CrPd₁₂Sn₃ in P4/mmm, No. 123 was studied in ML-DFT-r2SCAN, where its interband contribution to ε2 at 3 eV equals 12.5. Mg₈Ir₂Al in Cm, No. 8 was studied in ML-DFT-r2SCAN, where its interband contribution to ε2 at 3 eV equals 11.4. BaNiZn4 in Immm was studied in ML-DFT-r2SCAN, where its interband contribution to ε2 at 3 eV equals 10.2. ReIrB in Pnma, No. 62 was studied in ML-DFT-r2SCAN, where its interband contribution to ε2 at 3 eV equals 23.2. Within ML-DFT-r2SCAN, Ti₆Mo₅Au in Immm, No. 71 is found to have an interband contribution to ε2 at 3 eV of 20.6. Within ML-DFT-r2SCAN, Sc₃Rh₄Zn in R-3m, No. 166 is found to have an interband contribution to ε2 at 3 eV of 9.3. Ni2KZn8 in Cmmm was studied in ML-DFT-r2SCAN, where its interband contribution to ε2 at 3 eV equals 11.1. LaV14Ni in Amm2 was studied in ML-DFT-r2SCAN, where its interband contribution to ε2 at 3 eV equals 21.9. Li₃TaCr₂Au₁₀ in Cm, No. 8 was studied in ML-DFT-r2SCAN, where its interband contribution to ε2 at 3 eV equals 11.8. Within ML-DFT-r2SCAN, Zr₁₄TiBe₇CrAs₈ in R3m, No. 160 is found to have an interband contribution to ε2 at 3 eV of 14.4. Within ML-DFT-r2SCAN, LaNiPtIn in P-3m1 is found to have an interband contribution to ε2 at 3 eV of 10.0. RuAg6 in Cmcm was studied in ML-DFT-r2SCAN, where its interband contribution to ε2 at 3 eV equals 8.8. Pr₂CuIr₃Ge₄ in P-4m2, No. 115 was studied in ML-DFT-r2SCAN, where its interband contribution to ε2 at 3 eV equals 9.5. Within ML-DFT-r2SCAN, Sc5Ge4 in Cmce is found to have an interband contribution to ε2 at 3 eV of 12.8. AgFeCoGa in Pmmm, No. 47 was studied in ML-DFT-r2SCAN, where its interband contribution to ε2 at 3 eV equals 12.3. NaPr3Te4 in Pm-3m was studied in ML-r2SCAN+rVV10, where its interband contribution to ε2 at 3 eV equals 3.68. Within ML-DFT-r2SCAN, EuAl14Cu2Ni21 in Fdd2 is found to have an interband contribution to ε2 at 3 eV of 9.9. Within ML-DFT-r2SCAN, Hf₄Rh₇Sb₆ in Im-3m, No. 229 is found to have an interband contribution to ε2 at 3 eV of 17.5. Within ML-DFT-r2SCAN, SrCa8HfNbSn in Pmm2 is found to have an interband contribution to ε2 at 3 eV of 5.51. Within ML-DFT-r2SCAN, Y₁₂ScV₃Ge₂₉ in R-3m, No. 166 is found to have an interband contribution to ε2 at 3 eV of 19.0. Sc₂HfAu₂ in Cmcm, No. 63 was studied in ML-DFT-r2SCAN, where its interband contribution to ε2 at 3 eV equals 9.5. Fe₃C₂Si in P6₃/mmc, No. 194 was studied in ML-DFT-r2SCAN, where its interband contribution to ε2 at 3 eV equals 15.5. SrFe₂Au₅ in Pbam, No. 55 was studied in ML-DFT-r2SCAN, where its interband contribution to ε2 at 3 eV equals 9.7. TmOsSr₄ in Pbam, No. 55 was studied in ML-DFT-r2SCAN, where its interband contribution to ε2 at 3 eV equals 6.73. Within ML-DFT-r2SCAN, MgIn₂Ga₃Ni₅ in P1, No. 1 is found to have an interband contribution to ε2 at 3 eV of 12.6. Within ML-DFT-r2SCAN, La₂InAl₅ in Amm2, No. 38 is found to have an interband contribution to ε2 at 3 eV of 14.4. Ni₃Sb₂ in Ibam, No. 72 was studied in ML-DFT-r2SCAN, where its interband contribution to ε2 at 3 eV equals 11.3. Y₁₅Pd in Pm-3m, No. 221 was studied in ML-DFT-r2SCAN, where its interband contribution to ε2 at 3 eV equals 8.7. SrTiZn₅In₁₅Sn in P312, No. 149 was studied in ML-DFT-r2SCAN, where its interband contribution to ε2 at 3 eV equals 10.2. Sc2TiZn2 in Cmcm was studied in ML-DFT-r2SCAN, where its interband contribution to ε2 at 3 eV equals 12.5. Ca₂MnSi in P2₁/m, No. 11 was studied in ML-DFT-r2SCAN, where its interband contribution to ε2 at 3 eV equals 8.0. UCoSe2 in P4/nmm was studied in ML-DFT-r2SCAN, where its interband contribution to ε2 at 3 eV equals 7.69.